Predictions of a model fitted to DFT for materials that may not exist (not calculations)

Compound	Symmetry	System	Theory	Remark	Result
R-3m MoB2(01-12) on Fm-3m NdN(100)	-	-	ML-r2SCAN+rVV10 with HSE06 band edges	this method failed a lab check; 4f levels left out	Ec − EF at the interface -0.4 eV
BiNbO4	C2221	Fe on Bi's site, in the growth that favours it most	ML-r2SCAN with HSE06 band edges	further charges may be stable	formation energy ΔEf with the Fermi level at the center of the bandgap 1.5 eV
MnZn2WS3O3 (112) surface	P4/mmm	-	ML-RPBE	-	ionisation energy 5.2 eV
Ba2BiSb	Amm2	-	ML-r2SCAN+rVV10, from the Fermi surface	-	mean plasma energy ħω_p 1.1 eV
YGe2 (001) surface	I41/amd	-	ML-PBEsol	-	E_surf 0.7 J/m^2
Bi	R-3m	single zirconium impurity atom	ML-r2SCAN+rVV10	-	solution energy referenced to the solute's elemental chemical potential 0.8 eV
SrBaAl	P31	-	ML-r²SCAN	-	modulus of rigidity (G) 10 GPa
Fe2WB2	Cmmm	-	ML-r²SCAN	-	average linear thermal expansion coefficient at 300 K 7 ppm/°C